These notes report only estimates from a machine-learned model of what the named methods would give, not calculations or measurements. Some random noise has been added.

The ML-predicted r²SCAN+rVV10 number for the work of separation (relaxed separated slabs minus the joined interface, per unit area, with the impurity on its preferred side) of Pt(001) on Fe2P-type Pd2Si(11-21) with boron at a coverage of 0.29 ML between them (remark: this method has passed no lab check, and failed one on pairs that react) is about 3.29 J/m^2.
Evaluating the interfacial work of separation (both surfaces relaxed, impurity retained by the one that binds it more strongly) for V(110) bonded to rock salt-type NaF(001) with 12.8 silicon atoms per square nanometre in between (remark: this method failed a lab check: a work of adhesion's change between two substrates) with ML-predicted r²SCAN+rVV10 gives 0.4 J/m^2.
The relaxed film-substrate work of separation for the Ta(110)/rhombohedral trifluoride-type AlF3(01-12) junction incorporating 12.5 atoms of chlorine per square nanometre (remark: not checked against measurements), according to ML-predicted r2SCAN meta-GGA, is about 0.1 J/m^2.
For a system consisting of an overlayer of TiN(001) on Fe2P-type Pd2Si(11-21) with hydrogen at an areal density of 6.6 nm^-2 at the buried interface (remark: this method has passed no lab check, and failed one on pairs that react), the ML-predicted r²SCAN+rVV10 impurity-modified work of separation is about 1.63 J/m^2.
What does ML-predicted r²SCAN+rVV10 give for the film-substrate work of separation (including relaxation, with the impurity remaining on the surface where it is more stable) of the NiAl(110)/TaN(11-20) (ε-TaN type) interface with 1/4 ML of carbon (remark: this method has passed no lab check, and failed one on pairs that react)? 2.2 J/m^2.
